Surrogate-model predictions

ML-r²SCAN+rVV10 predicts that tetragonal TiAl (001) grown on rocksaline MgMoN2 (10-12) (remark: this method failed a lab check: work of separation) has a work of separation of 5.33 J/m^2.

ML-r²SCAN+rVV10 gives orthorhombic IrSi (011) grown on rhombohedral TlBiS2 (0001) (remark: this method failed a lab check: work of separation) a work of separation of 0.54 J/m^2.

ML-r²SCAN+rVV10 gives Cmcm Pd3Te2(010) on P4/mbm Hf3Ge2(111) a work of separation of 2.97 J/m^2.

ML-r²SCAN+rVV10 predicts that monoclinic CuAl (001) grown on cubic BaMoO3 (100) has a work of separation of 2.68 J/m^2.